Output of a DFT surrogate for known or invented materials (not calculations)

ML-r2SCAN with HSE06's shift run on lead niobium hafnium oxide glass (Nb/(Pb+Nb+Hf) = 0.44, Hf/(Pb+Nb+Hf) = 0.1) (remark: a learned potential made the glass; this method failed a lab check) finished: predicted optical gap E_opt from Tauc extrapolation = 3.76 eV
ML-r2SCAN with HSE06's shift run on amorphous Ni91Ge9 oxide (remark: a learned potential made the glass; this method failed a lab check) finished: predicted optical gap E_opt from Tauc extrapolation = 3.84 eV
ML-r2SCAN with HSE06's shift run on amorphous In54Zn27Ni19 oxide (remark: a learned potential made the glass; this method failed a lab check) finished: predicted optical gap E_opt from Tauc extrapolation = 2.06 eV
ML-r2SCAN with HSE06's shift run on SiTeAlON glass (19 at.% Si, 15.5 at.% Te, 4.3 at.% Al, 32.4 at.% O and 28.7 at.% N) (remark: a learned potential made the glass; this method failed a lab check) finished: predicted optical gap E_opt from Tauc extrapolation = 3.00 eV